crystal & space group & method & remark & result \\
\hline
P4 Pd3 Sc16 Sn6 Y3 & I4/mcm & ML-DFT-r2SCAN & - & volume 22 Å³ per atom \\
Mo3Te4 (10-11) grown on LaPt2 (100), lattice match 2 & - & ML-r2SCAN+rVV10 & - & contact potential 1.5 eV \\
Tl2SiS4 & P-1 & ML-r2SCAN+rVV10 & - & vibrational free energy (298 K) -32 meV/atom \\
Fm-3m PtIn2(111) on Pm-3m RbCaF3(100) & - & ML-r2SCAN+rVV10 with HSE06 band edges & this method failed a lab check & hole barrier 5.7 eV \\
C3H10RaNO9P3 & P-1 & ML-r2SCAN+rVV10 & - & universal anisotropy index 1.8 \\
Pt1 Ru4 Zr5 & Cmce & ML-DFT-r2SCAN & - & resistivity times mean free path along worst axis 21 ×10⁻¹⁶ Ω m² \\
Co2 In1 Mn1 N1 & P4/mmm & ML-DFT-r2SCAN & probably metallic, and in good metals electrons carry most of the heat & minimum lattice thermal conductivity 1.3 W/(m K) \\
AgFeGeTe4 & I-4 & ML-r2SCAN+rVV10 and r2SCAN & - & largest shear thickness coupling k2 1 % \\
Se4 Si1 Ti1 & I-4 & ML-r2SCAN+rVV10 & - & Young's modulus 30 GPa \\
Zr9Mg4O3 & P63/mmc & ML-DFT-r2SCAN & - & net moment 0.00 μB per atom \\
Bi1 F6 Yb1 & Fm-3m & ML-r2SCAN + spin-orbit coupling & - & valence spin splitting coefficient α 0.000 eV Å \\
Ga2 Sn4 Ti3 & C2/m & ML-DFT-r2SCAN & - & interband ε2 (1.5 eV) 28 \\